Compound, Method, Remark, Result
Cd0.25Mg0.75S0.3125Se0.6875/GaSb on InP(110), ML-HSE06 + SOC, this method failed a lab check, CBM of GaSb relative to Cd0.25Mg0.75S0.3125Se0.6875 0.1 eV
"interface of GaAs with Ga0.8125In0.1875P, strained to Al0.75Ga0.25As (001)", ML-HSE06 + SOC, this method failed a lab check, CBM of In0.1875Ga0.8125P relative to GaAs 0.2 eV
"interface of In0.125Ga0.875As0.8125P0.1875 with Al0.125Ga0.875As0.5625Sb0.4375, strained to GaAs (110)", ML-HSE06 + SOC, this method failed a lab check, CBM of Al0.125Ga0.875As0.5625Sb0.4375 relative to In0.125Ga0.875As0.8125P0.1875 0.1 eV
"interface of Ga0.125Al0.875Sb with AlSb, strained to In0.25Al0.75Sb (001)", ML-HSE06 + SOC, this method failed a lab check, CBM of AlSb relative to Al0.875Ga0.125Sb 0.0 eV